Within ML-r2SCAN+rVV10, P3̄m1 La₂O₂S (0001) on I4̄2m Cu₂CdSiTe₄ (001) (remark: this method failed a lab check) is found to have a work of separation of 0.62 J/m².